Crystal & Symmetry & Method & Width of the energy range where the principal components of Re ε differ in sign [eV] \\
\hline
Zr3Rh3Ir2 & Pmmm & ML-r2SCAN & 0.000 \\
Ag2Te2Se7 & Imma & ML-r2SCAN & 0.000 \\
SnW4Ta & I4/mmm & ML-r2SCAN & 0.000 \\
BiAuAg2Mn4 & Pmm2 & ML-r2SCAN & 0.000 \\
Sc2CuAs3 & P-4m2 & ML-r2SCAN & 0.066 \\
AgCu2Mg2Lu5 & P4/mbm & ML-r2SCAN & 0.000 \\
CaZr6Sn & P4/mmm & ML-r2SCAN & 0.000 \\
MgPt2Zn & C2/m & ML-r2SCAN & 0.000 \\
Sc3PSe2 & Immm & ML-r2SCAN & 0.001 \\
Ga6In5 & C2/m & ML-r2SCAN & 0.000 \\
GaGdAg2 & Cm & ML-r2SCAN & 0.000 \\
Ca3La3H2Ir2 & P-1 & ML-r2SCAN & 0.000 \\
Zn6ScY5 & Cmmm & ML-r2SCAN & 0.000 \\
Y6PbSe3S2 & R-3m & ML-r2SCAN+rVV10 & 0.001 \\
CoNi3As8 & R-3 & ML-r2SCAN & 0.000 \\
In3NiAs8 & P2/m & ML-r2SCAN & 0.001 \\